ML-r2SCAN+D3 predicts that amorphous Si40Te60 (remark: a learned potential made the glass) has a predicted bandgap without tail states of 1.37 eV.